Source of all values: a machine-learned model estimating the named method's output, not calculations or measurements. Some random noise has been added.

The ML-r²SCAN prediction for the interfacial segregation energy (energy at the preferred interface site, taking the semiconductor interior as zero) of the sulfur-on-Si substitution placed at the W-on-Si(110) interface (remark: an idealized interface) is -2.0 eV.
What does ML-r²SCAN give for the segregation energy (minimum dopant energy over interface sites minus its energy within the semiconductor) of magnesium on the Si sublattice at the plane of contact between Pt2Ge and Si(001) (remark: an idealized interface)? -4.0 eV.
The interfacial segregation energy for the zinc interstitial at the Nb/SiGe(110) interface (remark: an idealized interface), according to ML-r²SCAN, is -3.1 eV.
If ML-r²SCAN is used for manganese at an interstitial site at an interface site in the MoSi2/Ge(111) stack (remark: an idealized interface), the resulting bulk-to-interface segregation energy is about -3.6 eV.
At the ML-r²SCAN level, the dopant segregation energy (positive if the dopant prefers the semiconductor interior to every interface site) for a single gallium atom replacing Si placed at the Ni3Si-on-SiGe(001) interface (remark: an idealized interface) is -0.3 eV.
The table lists the ML-r²SCAN minimum segregation energy (interface minus semiconductor interior, at the most favourable site) for a single beryllium atom replacing Si in the interfacial region of Bi/Si(001) (remark: an idealized interface) as -1.3 eV.
Our ML-r²SCAN estimate of the segregation energy (best interface site versus semiconductor bulk, negative values favour pile-up) for interstitial sodium at the interface of Ge(001) with an overlayer of Lu3Si5 (remark: an idealized interface) is -1.0 eV.
ML-r²SCAN puts the segregation energy per dopant atom for one zirconium atom in an interstitial position in the interfacial region of BeAu/Si(001) (remark: an idealized interface) at about -2.8 eV.
The value we adopt for the ML-r²SCAN dopant segregation energy (best interface site relative to the semiconductor interior, negative if the interface is preferred) of an interface between LaGa2 (relaxed from COD 8101139) and Si(001) containing chlorine at an interstitial site (remark: an idealized interface) is -4.15 eV.
What does ML-r²SCAN give for the best-site segregation energy of a single manganese interstitial at the interface between PdGe (MnP type) and Si(111) (remark: an idealized interface)? -2.1 eV.
For the Y/Ge(001) heterointerface hosting an extra carbon atom between lattice sites (remark: an idealized interface), we find the ML-r²SCAN best-site segregation energy to be -3.00 eV.
Going by ML-r²SCAN, the dopant segregation energy (positive if the dopant prefers the semiconductor interior to every interface site) for a single ruthenium interstitial at the Zn (hcp)/Si(110) interface (remark: an idealized interface) should be about -1.9 eV.
ML-r²SCAN puts the segregation energy (negative when the best interface site is more stable than a site inside the semiconductor) for an interface between Hf5Ge3 (Mn5Si3 type) and Ge(111) containing zinc at an interstitial site (remark: an idealized interface) at about -1.5 eV.
We report the ML-r²SCAN minimum segregation energy (interface minus semiconductor interior, at the most favourable site) for interstitial hydrogen where Y5Sn3 meets Si(001) (remark: an idealized interface) as -1.2 eV.
In this work, the segregation energy (best interface site versus semiconductor bulk, negative values favour pile-up) for the phosphorus-on-Si substitution at the interface that Si(001) forms with Er (hcp) (remark: an idealized interface) at the ML-r²SCAN level is about -1.7 eV.
